1. Ta$_{4}$ReN$_{3}$ in P$\bar{6}$m2: ML-DFT (r2SCAN) intrinsic resistivity at 300 K 25.7 μΩ-cm
2. CdInAlO$_{4}$ in Imma: ML-hybrid DFT (HSE06) estimated energy band gap 3.19 eV
3. Ti$_{2}$Mn$_{2}$Ga$_{2}$AsPd in P4/mmm: ML-r2SCAN, quasi-harmonic to first order r²SCAN orientation-averaged coefficient of linear thermal expansion at 300 K 14.8 ppm/K
4. Y2CoTe2Se2 in R3: ML-r2SCAN and r2SCAN+rVV10 electronic dielectric constant 9.9
5. In$_{0.9375}$Ga$_{0.0625}$As/In$_{0.5}$Al$_{0.5}$As$_{0.625}$Sb$_{0.375}$ heterojunction on a (110) GaSb substrate: ML-HSE06 with spin–orbit coupling (remark: this method failed a lab check) valence band discontinuity ΔE$_{v}$ (positive if higher in the first layer) -0.10 eV
6. Sr$_{4}$GaNb$_{3}$O$_{12}$ in Im$\bar{3}$m: ML-hybrid DFT (HSE06) estimated energy band gap 0.00 eV
7. Cr2Ti7O17 in P-1: ML-hybrid DFT (HSE06) estimated energy band gap 2.90 eV
8. Er$_{6}$Si$_{12}$PdPt$_{3}$Rh$_{2}$(114) surface in I$\bar{4}$: ML-DFT (r2SCAN) vacuum work function 4.20 eV